Machine-learning estimates, not calculations

Formula, Functional, Remark, Interfacial work of separation [J m-2]
Fm-3m YH2 (111)/Fm-3m ThGe (100) junction, ML-r2SCAN+rVV10, -, 1.5
Fm-3m Al (100)/P4_2/mnm RuO2 (110) junction, ML-r2SCAN+rVV10, -, 3.5
R-3m RbTbS2 (10-11)/Fd-3m Ge (100) junction, ML-r2SCAN+rVV10, -, 0.7
Pm-3m NiAl (110)/Fm-3m LiF (100) junction, ML-r2SCAN+rVV10, this method failed a lab check: work of separation, 0.4
P63/mmc AlTi4N3(0001) on I4/mmm ZrAl3(101), ML-r2SCAN+rVV10, -, 3.7
P6/mmm ScB2 (11-20)/Pnma PtSi (011) junction, ML-r2SCAN+rVV10, -, 4.2
Pm-3m NiAl (110)/Pbcn V2C (110) junction, ML-r2SCAN+rVV10, -, 4.1
P6_3/mmc Mo2GaC (0001)/P-3m1 MgAl2C2 (0001) junction, ML-r2SCAN+rVV10, this method failed a lab check: work of separation, 2.9
P-3m1 HfTe2(0001) on Pm-3m YPt3(100), ML-r2SCAN+rVV10, -, 1.4
diamond-structured C (111) with a Sc (0001) overlayer, ML-r2SCAN+rVV10, this method failed its lab check, 3
Pm-3m Ti3InN (100)/Pm-3m SrMg (100) junction, ML-r2SCAN+rVV10, -, 2
P4/mmm MnIr (110)/P2_1/m NbSe3 (10-1) junction, ML-r2SCAN+rVV10, -, 1.7
P-6m2 NbN(10-10) on P42/mnm MoO2(101), ML-r2SCAN+rVV10, -, 2
P6/mmm LaZn5 (0001)/F-43m AgI (110) junction, ML-r2SCAN+rVV10, this method failed a lab check: work of separation, 1
Pm-3m TmAu (100)/Pm-3m LuPd (110) junction, ML-r2SCAN+rVV10, -, 2.8
Im-3m Mo (110)/Pnma YCrO3 (001) junction, ML-r2SCAN+rVV10, this method failed a lab check: work of separation, 2.6